Predictions of a model fitted to DFT for known or invented materials (not simulated directly):

* Co–Nb glass (85 at.% Co and 15 at.% Nb): ML-r²SCAN (remark: a learned potential made the glass) formation energy 0.10 eV/atom